A fitted model's guesses for real and hypothetical materials.

Formula; Space group; System; Theory; Activation barrier for hopping [eV]
Ag2CdSnSe2S2; C2; Ag migration by the vacancy mechanism, charge: 1, path: the easiest; ML-r²SCAN on a learned potential's paths; 0.5
La3Sc3GeN3; R-3m, No. 166; nitrogen diffusion via vacancies, path: the easiest; ML-r²SCAN on a learned potential's paths; 2.4
CuTe; P63/mmc; Cu migration by the interstitial mechanism, path: the easiest; ML-r²SCAN on a learned potential's paths; 0.2
LuMg2N2; P-3m1, No. 164; interstitial nitrogen (N_i) diffusion, path: the easiest; ML-r²SCAN on a learned potential's paths; 1.6
Zn2MnN3; Cmc2_1, No. 36; zinc diffusion via vacancies, ion charge: 3, path: the easiest; ML-r²SCAN on a learned potential's paths; 1.0
BiYO3; Pnma; O migration by the vacancy mechanism, charge: -2, path: the easiest; ML-r²SCAN on a learned potential's paths; 0.6
Ba2P2O7; Pnma, No. 62; oxygen diffusion via vacancies, ion charge: 1, path: the easiest; ML-HSE06 on a learned potential's paths; 0.5
CaZrSiO5; P-1, No. 2; calcium diffusion via vacancies, ion charge: 2, path: the easiest; ML-HSE06 on a learned potential's paths; 2.3
Ba2GdCu3O6; P4/mmm; Cu migration by the vacancy mechanism, charge: 2, path: the easiest; ML-HSE06 on a learned potential's paths; 1.5
IGaTe2; I-42d, No. 122; interstitial iodine (I_i) diffusion, ion charge: 1, path: the easiest; ML-HSE06 on a learned potential's paths; 0.4
BaCoGe; Cmme, No. 67; interstitial germanium (Ge_i) diffusion, path: the easiest; ML-r²SCAN on a learned potential's paths; 0.9
Ag3CuS3; P2_1/m, No. 11; sulfur diffusion via vacancies, path: the easiest; ML-r²SCAN on a learned potential's paths; 0.6
MgCl2; R-3m, No. 166; chlorine diffusion via vacancies, ion charge: -1, path: the easiest; ML-HSE06 on a learned potential's paths; 0.6
CaScF6; R-3, No. 148; fluorine diffusion via vacancies, ion charge: -1, path: the easiest; ML-HSE06 on a learned potential's paths; 0.5
PbSe; Fm-3m; Se migration by the vacancy mechanism, charge: -2, path: the easiest; ML-HSE06 on a learned potential's paths; 1.5
Sr3Sc2O7; I4/mmm; O migration by the vacancy mechanism, path: the easiest; ML-r²SCAN on a learned potential's paths; 0.8
Ni3Cr; Fm-3m; Ni migration by the interstitial mechanism, path: the easiest; ML-r²SCAN on a learned potential's paths; 0.2
Ag2CdSiTeSe3; Cm, No. 8; interstitial silver (Ag_i) diffusion, ion charge: 1, path: the easiest; ML-r²SCAN on a learned potential's paths; 0.1
NiP2O4; P4_2/mbc, No. 135; nickel diffusion via vacancies, ion charge: 2, path: the easiest; ML-r²SCAN on a learned potential's paths; 1.3
BaSr3Hf4S12; Pnma, No. 62; sulfur diffusion via vacancies, path: the easiest; ML-r²SCAN on a learned potential's paths; 1.0
CsCdPO4; P2_1, No. 4; interstitial cadmium (Cd_i) diffusion, ion charge: 3, path: the easiest; ML-r²SCAN on a learned potential's paths; 0.3
Sr2CuO2Cl2; I4/mmm, No. 139; copper diffusion via vacancies, ion charge: 2, path: the easiest; ML-r²SCAN on a learned potential's paths; 1.3
CdTe; Pnnm; Te migration by the interstitial mechanism, path: the easiest; ML-HSE06 on a learned potential's paths; 0.2
Sr3Ge; Pm-3m; Sr migration by the vacancy mechanism, path: the easiest; ML-r²SCAN on a learned potential's paths; 0.4